README: all listed values are machine-learned estimates of what the stated method would give and should not be cited as calculations or measurements. Some random noise has been added.

Q: What is the estimated r²SCAN+rVV10 work of separation (relaxed, with the impurity staying on whichever surface gives the lower energy) for cerium(001)/tantalum disilicide (10-11) (C40 structure) with H at 4.5 atoms per nm² between film and substrate (remark: this method has passed no lab check, and failed one on pairs that react)? A: 2.9 J/m².
We report the estimated HSE06 hybrid DFT trap binding energy (last interstitial only, all species neutral, positive if trapped) for the defect in germanium made by adding one Cu atom in an interstitial position to the vacancy-centred Bi3V cluster as 1.7 eV.
Within the estimated HSE06 hybrid DFT approximation, the E_bind (neutral pair from neutral constituents, positive means attraction) for palladium at an interstitial site adjacent to gold at an interstitial site in zinc blende SiGe (F-43m, #216, ordered mixed crystal) takes the value 0.9 eV.
Question: For an interstitial Au atom bound to a vacant site bordered by two Si in substitutional positions in Ge, what is the trapping energy (energy released when the neutral cluster binds one more neutral interstitial) in estimated HSE06 hybrid DFT? Answer: 5.1 eV.
For interstitial Ru at the silicon(100) face beneath a layer of dimolybdenum boride (relaxed from COD 1511240) (remark: an idealized interface), the best-site segregation energy at the estimated r2SCAN meta-GGA level of theory is about -2.5 eV.
We consider the F-S pair (F_O–S_i) in A-La2O3, for which the estimated HSE06 hybrid DFT binding energy for neutral defects (> 0 is attractive) is 3.3 eV.
When the interface between hafnium(0001) and palladium silicide (11-21) (Fe2P structure) containing 1.2e15 C atoms per square centimetre (remark: this method has passed no lab check, and failed one on pairs that react) is treated with estimated r²SCAN+rVV10, the relaxed film-substrate work of separation is 2.1 J/m².
The interstitial trapping energy (energy before capture minus energy after, neutral charge states throughout) for the W_i defect bound to a complex of one vacancy and two Ge on adjoining lattice sites in diamond cubic elemental silicon (Fd-3m), according to estimated HSE06 hybrid DFT, is about 3.2 eV.
According to estimated r²SCAN+rVV10, the interfacial work of separation for the iridium(001)/lithium metasilicate (100) (lithium metasilicate structure) junction incorporating F at a dose of 3.4e14 cm^-2 (remark: this method failed a lab check: a work of adhesion's change between two substrates) equals 0.8 J/m².
For reference, the estimated r2SCAN meta-GGA separation energy per unit area (after relaxation, impurity kept on the side that minimizes the energy) for the silver(111)-on-zirconia(001) (tetragonal zirconia structure) interface carrying F at a dose of 1.1e15 cm^-2 (remark: not checked against measurements) is 1.19 J/m².
The estimated r2SCAN meta-GGA value of the bulk-to-interface segregation energy for the trichromium silicide (A15)/SiGe(100) interface with Pd at an interstitial site (remark: an idealized interface) is -1.3 eV.
Estimated HSE06 hybrid DFT | the complex formed by a Hf substitutional and Mn at an interstitial site in diamond cubic elemental silicon (No. 227) | pairing energy (neutral pair from neutral constituents, > 0 is attractive) | 1.5 eV
With estimated r2SCAN meta-GGA, the segregation energy per atom (most stable interface position minus a position inside the semiconductor) for an interstitial H atom at the interface that silicon(111) forms with Nb3Ga (relaxed from COD 1522559) (remark: an idealized interface) is -1.1 eV.
